Estimated by a model fitted to DFT

cubic Y2O3, S_O-Cl_i complex | estimated HSE06 | complex binding energy for total charge +1: 1.07 eV
wurtzite GaN (P63mc), K at a Ga site next to interstitial Cl | surrogate HSE06 | Fermi-level-dependent binding energy at mid-gap: 1.75 eV
4H-SiC, first-neighbour pair formed by substitutional Al on the Si site and one Cu atom in an interstitial position | ML-predicted HSE06 | binding energy evaluated at the valence band's top: 0.69 eV
α-Al2O3, complex of the N interstitial and the Nb_Al substitutional defect at nearest-neighbour separation | ML-predicted HSE06 | reaction energy gain for Nb_Al(+2) + N_i(0) → Nb_Al–N_i(+2): 0.56 eV
wurtzite ZnO, substitutional hafnium on the zinc site paired with a vanadium interstitial | ML-predicted HSE | Eb (energy cost of separating the pair) for Hf_Zn^•• + vanadium_i^• -> (Hf_Zn-vanadium_i)^•••: -1.01 eV
HfZrO4 (Pc), titanium at a zirconium site paired with yttrium in place of one zirconium atom, an ordered alloy | ML-HSE06 | binding energy (positive if they attract) (Ti_Zr(-2) + Y_Zr(-1) → Ti_Zr–Y_Zr(-3)): -0.28 eV
monoclinic HfO2 (P21/c), Cu_i-F_i pair | ML-estimated HSE06 | binding energy of the complex formed via Cu_i(+2) + F_i(0) → Cu_i–F_i(+2): 0.57 eV
rutile GeO2, Zr atom occupying a Ge site beside a Ta_Ge substitution | ML-predicted HSE06 | binding energy of the neutral pair: 0.16 eV